Rough figures, taken from calculations and perturbed at random

approximate HSE06 predicts that the nearest-neighbour configuration of one La atom in place of a host Hf atom and In substituting for Hf in monoclinic HfO2 [P21/c] (remark: the host may rearrange around In_Hf–La_Hf(+2); the host may rearrange around In_Hf–La_Hf(+1); a lower state of In_Hf–La_Hf(+1) may be missing) has a transition level below conduction band (+2/+1) of 5.78 eV.

approximate HSE gives the complex formed by Si on the C site and a substitutional vanadium impurity at the Si site in 4H-SiC [P6₃mc, hexagonal] a (+2/+1) charge transition level below the CBM of 2.55 eV.